formula	space group	case	functional	surface energy [J/m2]
orthorhombic beryllium nickel sulfide Be$_2$NiS$_3$	#71	(001) face	ML-r2SCAN+rVV10	0.48
Mo4OSi3	I4/mcm	(100) surface	ML-r2SCAN	2.03
triclinic Ga$_2$Cs$_2$TeS$_3$	#1	(232) face	ML-r2SCAN	0.21
Na4Y3BiS8	Pna21	(010) surface	ML-r2SCAN	0.54
AgAlSi3O8	P-1	(010) surface	ML-r2SCAN	1.07
Fe8Ni	I4/mmm	(001) surface	ML-r2SCAN	2.51
rhombohedral copper cobalt tin sulfide Cu$_2$CoSn$_3$S$_8$	#166	(0001) face	ML-r2SCAN	0.41
trigonal Al$_2$Si$_9$C$_9$O$_4$	#156	(10$\bar{1}$2) face	ML-r2SCAN	2.89
orthorhombic lead zirconium oxide Pb$_2$ZrO$_5$	#19	(011) face	ML-r2SCAN	0.75
orthorhombic hafnium cobalt silicide HfCo$_2$Si$_2$	#57	(210) face	ML-r2SCAN	2.14
orthorhombic niobium germanide Nb$_2$Ge	#62	(110) face	ML-r2SCAN	2.21
trigonal FeScAsTe	#156	(11$\bar{2}$1) face	ML-r2SCAN	0.59